These calculated values have been blurred a little, so none is exact.

Method: approximate HSE06; property: (0/-) acceptor level above the valence band; structure: Sn on Hf's site next to a vacancy of Hf in monoclinic HfO2 (P21/c) (remark: the host may rearrange around Sn_Hf–v_Hf(0); the host may rearrange around Sn_Hf–v_Hf(-1); Sn_Hf–v_Hf can rearrange into a lower defect); value: 1.4 eV.
The value we adopt for the approximate r²SCAN (0/-) acceptor level above the valence band of Al on Si's site next to N on O's site in α-quartz SiO2 (P3221) is about 1.74 eV.
With approximate HSE06, the (-/2-) double acceptor level above the valence band for the V_O defect in ZrSiO4 (I41/amd) is 6.43 eV.
If you need the (+/0) donor level above the valence band for Nb on Zr's site next to Si on Zr's site in monoclinic ZrO2 (P21/c), approximate PBE0 gives 4.36 eV.
[approximate r²SCAN] The (0/-) acceptor level above the valence band for the H_i–Li_Ga complex in alpha-GaN is about 0.36 eV.
The approximate PBE0 functional places the (-/3-) transition level above the valence band for the P_Si defect in β-Si3N4 (remark: some electrons of P_Si(-3) may be the host's own) at 5.27 eV.
The entry for S on Si's site next to Se on Si's site in diamond cubic Si (Fd-3m) records the approximate HSE06 (+/0) donor level above the valence band as 1.4 eV.
The table lists the approximate HSE06 (+/0) donor level above the valence band for P on Si's site next to a vacancy of Si in diamond cubic Si (Fd-3m) as about 0.22 eV.
The predicted (3+/+) transition level above the valence band for the H_i–V_O complex in cubic Y2O3 (Ia-3) (remark: the atom fills the vacancy), using approximate r²SCAN, is about 0.88 eV.
Estimated (0/-) acceptor level above the valence band for S on O's site next to S on O's site in alpha-quartz SiO2 (P3221) (remark: at or just beyond a band edge in HSE06) (approximate HSE06): about 7.73 eV.
Turning to the Ti_Ga–Li_Ga complex in beta-Ga2O3, the approximate HSE06 (+/0) donor level above the valence band amounts to 0.56 eV.
The approximate r²SCAN data give the (2+/+) double donor level above the valence band for the H_i–Ti_Hf complex in HfZrO4 (Pc, an ordered alloy) as about -0.23 eV.
In this work, the (-/2-) double acceptor level above the valence band for S on N's site next to S on N's site in wurtzite AlN (P63mc) (remark: at or just beyond a band edge in HSE06) at the approximate HSE06 level is about 5.9 eV.
Within the approximate PBE0 approximation, the (+/-) transition level above the valence band for Ca on Zr's site next to F on O's site in monoclinic ZrO2 (P21/c) (remark: the host may rearrange around Ca_Zr–F_O(+1)) takes the value about 1.59 eV.
The approximate r²SCAN functional places the (2-/3-) triple acceptor level above the valence band for the O_i–Ti_Hf complex in ferroelectric orthorhombic HfO2 at about 3.78 eV.
